Estimated by a model fitted to DFT

According to ML-predicted r2SCAN+rVV10, the cubic LaMg (110)/cubic ZnSe (110) interface (remark: this method failed a lab check: work of separation) has a separation work of 1.71 J m-2.
At the ML-predicted r2SCAN+rVV10 level, the hexagonal Ta2AlC (0001)/hexagonal LaGa2 (0001) interface shows a separation work of 3.93 J m-2.
According to ML-predicted r2SCAN+rVV10, the orthorhombic ScGe (010)/stannite Cu2CdSnTe4 (001) interface (remark: this method failed a lab check: work of separation) has a separation work of 1.33 J m-2.
According to ML-predicted r2SCAN+rVV10, Pm-3n Mo3Si(111) on P4/mmm CoPt(101) has a separation work of 4.18 J m-2.
At the ML-predicted r2SCAN+rVV10 level, a Ba (110)/CaZrO3 (001) stack (remark: this method failed a lab check: a work of adhesion's change between two substrates) shows an ideal work of separation (W_sep) of 0.75 J m-2.
At the ML-predicted r2SCAN+rVV10 level, the cubic CuI (100)/tetragonal Ba2ZrO4 (001) interface shows a separation work of 0.77 J m-2.
According to ML-predicted r2SCAN+rVV10, Ti(0001) on Mo2N(100) (anti-anatase structure) (remark: this method has passed no lab check, and failed one on pairs that react) has an ideal work of separation (W_sep) of 4.64 J m-2.
According to ML-predicted r2SCAN+rVV10, Fd-3m YPt2(110) on Pm-3m LaCd(110) has a separation work of 2.92 J m-2.
At the ML-predicted r2SCAN+rVV10 level, the CrB-type NiB (010)/C15 LuIr2 (110) interface shows a separation work of 3.72 J m-2.
At the ML-predicted r2SCAN+rVV10 level, the tetragonal TaP (101)/cubic MgPd (111) interface shows a separation work of 2.84 J m-2.
At the ML-predicted r2SCAN+rVV10 level, the cubic BaSnO3 (100)/hexagonal ZnO (10-10) interface shows a separation work of 1.49 J m-2.
At the ML-predicted r2SCAN+rVV10 level, the 1T-PtTe2 (0001)/rhombohedral B (01-12) interface (remark: this method failed a lab check: work of separation) shows a separation work of 1.98 J m-2.